Estimated by a model fitted to DFT

Within ML-predicted r2SCAN+rVV10, 6H silicon carbide (0001)B covered by NaCl-type gadolinium antimonide (100) (remark: this method failed a lab check: work of separation) is found to have a work of separation of 2.44 J/m².
Within ML-predicted r2SCAN+rVV10, full-Heusler Co₂MnAl (100) covered by tetragonal molybdenum dioxide (100) is found to have a work of separation of 2.76 J/m².
rhombohedral IGZO (112̄0) covered by cubic AuZn (100) was studied in ML-predicted r2SCAN+rVV10 (remark: this method failed a lab check: work of separation), where its work of separation equals 1.96 J/m².
orthorhombic lanthanum yttrium oxide (100) covered by rhombohedral copper gallium oxide (011̄2) was studied in ML-predicted r2SCAN+rVV10, where its work of separation equals 1.59 J/m².
Within ML-predicted r2SCAN+rVV10, CaF2-type nickel disilicide (111) covered by hexagonal zirconium (0001) is found to have a work of separation of 3.66 J/m².
Within ML-predicted r2SCAN+rVV10, cubic rubidium oxide (100) covered by rhombohedral CuRhO₂ (011̄2) is found to have a work of separation of 0.58 J/m².
Within ML-predicted r2SCAN+rVV10, F-43m ZrCoBi(100) on Pm-3m Na3OCl(100) is found to have a work of separation of 1.58 J/m².
tetragonal CoGa₃ (001) covered by cubic tantalum nitride (100) was studied in ML-predicted r2SCAN+rVV10, where its work of separation equals 2.53 J/m².
Within ML-predicted r2SCAN+rVV10, cubic rubidium hexachlorotellurate (100) covered by tetragonal CuAu (001) (remark: this method failed a lab check: work of separation) is found to have a work of separation of 0.45 J/m².
Within ML-predicted r2SCAN+rVV10, Fm-3m K2Se(111) on Fm-3m Mg2Sn(110) is found to have a work of separation of 0.4 J/m².
lead (001) deposited on Si-terminated titanium silicon carbide (0001) was studied in ML-predicted r2SCAN+rVV10 (remark: this method has passed no lab check, and failed one on pairs that react), where its work of separation equals 1.1 J/m².
tetragonal trinickel phosphide (110) covered by hexagonal titanium diboride (101̄2) was studied in ML-predicted r2SCAN+rVV10, where its work of separation equals 3.55 J/m².